# Surrogate-model predictions (not calculations)

Calculations on Cu2O(111) with a CuAl2(101) overlayer with ML-r2SCAN+rVV10 yield a shortest interatomic distance across the interface of 1.82 Å.

With ML-r2SCAN+rVV10, we obtain for 1T'-MoTe2(001) with a ZnSe2(110) overlayer a shortest interatomic distance across the interface of 3.13 Å.

Calculations on Ca(111) with a δ-NbN(100) overlayer with ML-r2SCAN+rVV10 yield a shortest interatomic distance across the interface of 2.39 Å.

Calculations on ZnF2(100) with a tetragonal PbTiO3(100) overlayer with ML-r2SCAN+rVV10 yield a shortest interatomic distance across the interface of 1.94 Å.

With ML-r2SCAN+rVV10, we obtain for IrO2(110) with a BaSnO3(100) overlayer a shortest interatomic distance across the interface of 2.01 Å.

With ML-r2SCAN+rVV10, we obtain for RbH(100) with a Na3P(10-10) overlayer, lattice match 2 a shortest interatomic distance across the interface of 2.33 Å.

Calculations on Fm-3m ZrO2(110) on Fm-3m Mg2Ge(110) with ML-r2SCAN+rVV10 yield a shortest interatomic distance across the interface of 1.95 Å.

With ML-r2SCAN+rVV10, we obtain for As2Te3(001) with a BaAgP(10-12) overlayer, lattice match 2 a shortest interatomic distance across the interface of 2.35 Å.

Calculations on NaI(100) with a Co2Si(101) overlayer with ML-r2SCAN+rVV10 yield a shortest interatomic distance across the interface of 2.68 Å.

Calculations on MgAs4(100) with a MoSi2(001) overlayer with ML-r2SCAN+rVV10 yield a shortest interatomic distance across the interface of 2.35 Å.

With ML-r2SCAN+rVV10, we obtain for La2O2Se(0001) with a K2Se3(010) overlayer a shortest interatomic distance across the interface of 2.63 Å.

Calculations on In2S3(001) with a monoclinic Al2O3(100) overlayer with ML-r2SCAN+rVV10 yield a shortest interatomic distance across the interface of 2.43 Å.

Calculations on SrTiO3(100) with a PbCl2(100) overlayer, lattice match 2 with ML-r2SCAN+rVV10 yield a shortest interatomic distance across the interface of 2.39 Å.

With ML-r2SCAN+rVV10, we obtain for YNi2(100) with a CuMnAs(001) overlayer a shortest interatomic distance across the interface of 2.39 Å.

With ML-r2SCAN+rVV10, we obtain for SiC2N4(110) with a Bi4Ge3O12(100) overlayer a shortest interatomic distance across the interface of 1.67 Å.

Calculations on BaZnOS(011) with a BaO2(001) overlayer with ML-r2SCAN+rVV10 yield a shortest interatomic distance across the interface of 2.22 Å.

Calculations on CoSi(100) with a PrMg(100) overlayer with ML-r2SCAN+rVV10 yield a shortest interatomic distance across the interface of 2.60 Å.

Calculations on ThN(110) with a TiSi(110) overlayer with ML-r2SCAN+rVV10 yield a shortest interatomic distance across the interface of 2.03 Å.

With ML-r2SCAN+rVV10, we obtain for Ba2PtO3(101) (Immm) with a Bi2Ir2O7(111) overlayer a shortest interatomic distance across the interface of 2.14 Å.

With ML-r2SCAN+rVV10, we obtain for P63/mmc Ho(10-10) on P4/nmm BiOCl(001) a shortest interatomic distance across the interface of 2.59 Å.

With ML-r2SCAN+rVV10, we obtain for Ba3In2O6(001) with a BeSiN2(100) overlayer a shortest interatomic distance across the interface of 1.62 Å.

Calculations on SiC2N4(111) with a BaMg2P2(10-11) overlayer with ML-r2SCAN+rVV10 yield a shortest interatomic distance across the interface of 2.07 Å.

Calculations on Bi2O2Te(103) with a NdMg2(111) overlayer with ML-r2SCAN+rVV10 yield a shortest interatomic distance across the interface of 2.00 Å.

With ML-r2SCAN+rVV10, we obtain for BiSe2(100) with an AgAlTe2(110) overlayer a shortest interatomic distance across the interface of 2.38 Å.

With ML-r2SCAN+rVV10, we obtain for Na2Te(111) with a Cu3Al(001) overlayer a shortest interatomic distance across the interface of 2.70 Å.

With ML-r2SCAN+rVV10, we obtain for MgTa2O6(100) with a Ni3Sn4(20-1) overlayer a shortest interatomic distance across the interface of 1.97 Å.

Calculations on Bi2MoO6(100) with a PtAl(100) overlayer with ML-r2SCAN+rVV10 yield a shortest interatomic distance across the interface of 1.77 Å.

Calculations on TaSi2(0001) with a TiN(100) overlayer with ML-r2SCAN+rVV10 yield a shortest interatomic distance across the interface of 2.07 Å.

Calculations on HfW2(111) with a BaCu2O2(001) overlayer with ML-r2SCAN+rVV10 yield a shortest interatomic distance across the interface of 1.98 Å.

With ML-r2SCAN+rVV10, we obtain for Ba3P2O8(0001) with a TmTl(110) overlayer a shortest interatomic distance across the interface of 2.29 Å.

Calculations on WC(11-20) with an IrO2(100) overlayer, lattice match 2 with ML-r2SCAN+rVV10 yield a shortest interatomic distance across the interface of 1.86 Å.

With ML-r2SCAN+rVV10, we obtain for F-43m ZnS(100) on I4/mcm Ba3TiS5(001) a shortest interatomic distance across the interface of 2.23 Å.